Q: What does ML-DFT-r2SCAN give for WGaInO6 (space group P-31c)?
A: The average longitudinal optical (LO) phonon energy is 69.0 meV.

Task: estimate the ML-DFT-r2SCAN result for Sn4OBr6 (space group P212121).
Answer: average longitudinal optical (LO) phonon energy 17.9 meV

Q: What does ML-DFT-r2SCAN give for Hf3Ba2O8 (space group C2/m)?
A: The average longitudinal optical (LO) phonon energy is 63.6 meV.

Q: What does ML-DFT-r2SCAN give for GaYSr2O5 (space group Fmmm)?
A: The average longitudinal optical (LO) phonon energy is 56.3 meV.